Learned estimates of DFT results for real and hypothetical materials (not calculations):

ML-r²SCAN gives K3O3Sb in P21/c an E_f of -1.66 eV per atom. ML-r²SCAN gives BaNi9Zr2 in R-3m a plasma energy of 2.43 eV. ML-r²SCAN gives amorphous 77.1PbO·11.7Ta2O5·11.2SrO (remark: a learned potential made the glass) a static relative permittivity εr of 20.6. ML-HSE06 with spin–orbit coupling predicts that the Al0.125In0.875P–ZnTe heterointerface (substrate: CdS0.125Se0.875(001)) (remark: this method failed a lab check) has a conduction band step from the first layer to the second layer of 0.98 eV. ML-r2SCAN+rVV10 predicts that amorphous Ge34As34Se32 (remark: a learned potential made the glass) has a mass density of 4.75 g/cc. ML-PBEsol gives the (11-20) surface of LaMgPd in P-62m a γ_surf of 1.02 J/m². an ML model of a learned potential gives amorphous Ge14Sb8Se78 a mass density of 4.27 g/cc. an ML model of a dielectric-dependent hybrid with spin–orbit coupling gives the LaY0.25Al0.75O3–LaLu0.5Sc0.5O3 heterointerface (substrate: SrTiO3(001)) (remark: this method failed a lab check) a conduction band step from the first layer to the second layer of 0.28 eV.